# Predictions of a model fitted to DFT for materials that may not exist (not simulated directly)

- PdMgSe3 (P21/m): ML-r2SCAN+rVV10 ΔHf -0.65 eV per atom
- tetragonal Ba4Tc3O10 (I4/mmm): ML-r2SCANh ΔHf -2.50 eV per atom
- cubic HoSc3O6 (F-43m): ML-r2SCAN ΔHf -3.81 eV per atom
- orthorhombic Ag2SnTe3 (Imm2): ML-r2SCAN ΔHf -0.15 eV per atom
- tetragonal Cu2ZnAlS4 (P4/mmm): ML-rev-vdW-DF2 ΔHf -0.59 eV per atom
- Ti2MoC3 (P-3m1): ML-r2SCAN ΔHf -0.69 eV per atom
- monoclinic Ti6Ge (C2/c): ML-r2SCAN ΔHf -0.23 eV per atom
- Ta4FeCo3Sb4 (I4/mmm): ML-r2SCAN ΔHf -0.17 eV per atom